ML estimates for materials that may not exist (not simulated directly).

With ML-r2SCAN meta-GGA, we obtain for Hf3ZrScPt8Rh3 in P4mm an electrical resistivity at 300 K of 11.3 micro-ohm cm.
Calculations on NiPt2Zn in P4/mmm with ML-r2SCAN meta-GGA yield an electrical resistivity at 300 K of 7.5 micro-ohm cm.
Calculations on Ce3CoC4 in No. 83 with ML-r2SCAN meta-GGA yield an electrical resistivity at 300 K of 114 micro-ohm cm.
Calculations on Al3V3Cr3Ge6B8 in No. 225 with ML-r2SCAN meta-GGA yield an electrical resistivity at 300 K of 77 micro-ohm cm.
Calculations on Sc2Pt in Pnma with ML-r2SCAN meta-GGA yield an electrical resistivity at 300 K of 120 micro-ohm cm.
With ML-r2SCAN meta-GGA, we obtain for Ta3Ti9Tl2C3N7 in No. 187 an electrical resistivity at 300 K of 35.2 micro-ohm cm.
With ML-r2SCAN meta-GGA, we obtain for Mn8N in No. 139 an electrical resistivity at 300 K of 55 micro-ohm cm.
With ML-r2SCAN meta-GGA, we obtain for CaCu5Si in P4/mmm an electrical resistivity at 300 K of 11.1 micro-ohm cm.
Calculations on CuIr7 in No. 225 with ML-DFT (PBEsol) yield an electrical resistivity at 300 K of 8.2 micro-ohm cm.
With ML-PBEsol + spin-orbit coupling, we obtain for GaSi2Sb in P-421m an electrical resistivity at 300 K of 35.9 micro-ohm cm.
Calculations on Ca2Ag3In5 in No. 36 with ML-r2SCAN meta-GGA yield an electrical resistivity at 300 K of 30.8 micro-ohm cm.
With ML-r2SCAN meta-GGA, we obtain for Ti5SiB2 in I4/mcm an electrical resistivity at 300 K of 73 micro-ohm cm.
With ML-DFT (PBEsol), we obtain for FeRhIrGa in No. 216 an electrical resistivity at 300 K of 14.7 micro-ohm cm.
Calculations on ScPdSn in No. 189 with ML-r2SCAN meta-GGA yield an electrical resistivity at 300 K of 40.9 micro-ohm cm.
Calculations on Co2As2Pd5Pt5 in P42/m with ML-r2SCAN meta-GGA yield an electrical resistivity at 300 K of 27.8 micro-ohm cm.
With ML-DFT (PBEsol), we obtain for Sc4Ge2Te7As2 in P63/m an electrical resistivity at 300 K of 78 micro-ohm cm.